| formula | symmetry | theory | remark | predicted bandgap [eV] |
|---|---|---|---|---|
| SrIn2P2 (strontium indium phosphide) | R-3m, No. 166 | ML-r2SCAN+rVV10 | - | 0.7 |
| Au3Sn2 | R-3m | ML-r2SCAN | - | 0.0 |
| Cs2Li2TiBF11 | R-3, No. 148 | ML-r2SCAN | - | 5.2 |
| FeCo4SiB2 | I4/mcm, No. 140 | ML-r2SCAN | - | 0.0 |
| DyHfCo5Si4 (dysprosium hafnium cobalt silicide) | Pca21, No. 29 | ML-r2SCAN | 4f levels left out | 0.0 |
| Ga9Ni6Ge9Ru4 | P2/m, No. 10 | ML-r2SCAN | - | 0.0 |
| CsSmZnTe3 (cesium samarium zinc telluride) | Cmcm, No. 63 | ML-r2SCAN | 4f levels left out | 1.7 |
| NpO(AsO4) | P2/m, No. 10 | ML-r2SCAN | - | 1.3 |
| BaAl11Ni2PdRh | Cm, No. 8 | ML-r2SCAN | - | 0.0 |
| Rb2CdBr2F2 | I4/mmm, No. 139 | ML-r2SCAN+rVV10 | - | 3.8 |
| Cu6Sn3S7O14 | P21, No. 4 | ML-r2SCAN | - | 0.6 |
| Be8Al2Zn3Si21As14 | C2/c | ML-r2SCAN | - | 0.6 |